Learned estimates of DFT results:

ML-r2SCAN with HSE06 band edges run on InBP2 in R3m, B vacancy (remark: further charges may be stable) finished: charge-state transition level (1+/0) referenced to the VBM = 0.36 eV
ML-r2SCAN with HSE06 band edges run on PbHf2O6 in C2/m, O vacancy (remark: further charges may be stable) finished: charge-state transition level (1+/0) referenced to the VBM = 1.83 eV
ML-r2SCAN with HSE06 band edges run on Pa4Ta6O25 in Fmmm, Cl incorporated on the O sublattice (remark: further charges may be stable) finished: charge-state transition level (1+/0) referenced to the VBM = 3.47 eV
ML-r2SCAN with HSE06 band edges run on ordered In0.2Al0.8Sb in I-4, Sb vacancy (remark: further charges may be stable) finished: charge-state transition level (1+/0) referenced to the VBM = 0.62 eV